README: all listed values are machine-learned estimates of what the stated method would give and should not be cited as calculations or measurements. Some random noise has been added.

[estimated r²SCAN] The relaxed work of separation (cost per unit area of detaching the film, with the impurity on the more favourable face) for a film of Cu₃Au(111) on SrO(001) with 12.1 manganese atoms per square nanometre at the interface (remark: not checked against measurements) is about 1.55 J m⁻².
Property: association energy (neutral defects, positive if bound); system: the complex formed by a Te substitutional on S and an O substitutional on S in cubic ZnS; estimated HSE06 value: 0.60 eV.
If estimated HSE06 is used for Ag on Si's site next to interstitial S in zinc-blende SiGe (F-43m, an ordered alloy), the resulting pair binding energy for neutral pair from neutral constituents (energy released on pairing) is 1.1 eV.
The estimated HSE06 number for the binding energy (positive if they attract) (between neutral defects) of a defect pair of the Nb interstitial and a substitutional Nb impurity in Si is 1.34 eV.
Checked the estimated HSE06 binding energy (positive if they attract) (between neutral defects) for the Fe$_\text{i}$–Co$_\text{i}$ center in zinc blende ZnTe and got 2.06 eV.
Within estimated HSE06, the binding energy (positive means attraction) for neutral pair from neutral constituents for Ba on Zn's site next to Te on O's site in InGaZnO4 (P2/m, an ordered alloy) comes to about 0.0 eV.
According to estimated r²SCAN+rVV10, the work of separation (relaxed, with the impurity staying on whichever surface gives the lower energy) for the Nb(110)/Si-terminated La₂SiO₅(010) interface with an amount of fluorine equivalent to 0.62 ML (remark: this method failed a lab check: a work of adhesion's change between two substrates) equals about 1.20 J m⁻².
Note on the La_Mg-P_O associate in B1 MgO: binding energy (positive if they attract) (between neutral defects) with estimated HSE06 is 4.31 eV.
The estimated r²SCAN+rVV10 result for the relaxed separation work of the Cu(001)/HfSiO₄(101) stack with sulfur impurities at 5.2e14 cm⁻² between the layers (remark: this method failed a lab check: a work of adhesion's change between two substrates) is 0.4 J m⁻².
Note that the estimated r²SCAN segregation energy per atom (most stable interface position minus a position inside the semiconductor) for antimony on the Si sublattice at the ScRu/Si(001) interface (remark: an idealized interface) is about -0.7 eV.
System: carbon on a host lattice site at the interface of SiGe(110) with an overlayer of Zr₂Si (relaxed from COD 2310931) (remark: an idealized interface); functional: estimated r²SCAN; interface segregation energy (lowest-energy interface site minus semiconductor bulk site): -1.9 eV.
